Machine-learning estimates, not calculations

Q: What does estimated HSE06 give for the Si_Al-W_Al complex in alpha-Al2O3 in R-3c (remark: shallow levels aren't counted)?
A: The location of ε(-1/-2) above the valence band edge is 6.99 eV.

Task: estimate the ML-estimated HSE06 result for a nearest-neighbor pair of a C_Si substitution and Be at a Si site in β-Si3N4 (remark: shallow levels aren't counted).
Answer: location of ε(-2/-4) above the valence band edge 5.07 eV

Task: estimate the ML-predicted HSE06 result for the 1NN complex of the O monovacancy with Se occupying one O site in β-Ga2O3 (remark: shallow levels aren't counted).
Answer: transition level above valence band (+2/0) 2.9 eV

Task: estimate the estimated HSE06 result for the V_O-Li_i pair in ferroelectric orthorhombic HfO2 (remark: shallow levels aren't counted).
Answer: transition level above valence band (0/-1) 4.96 eV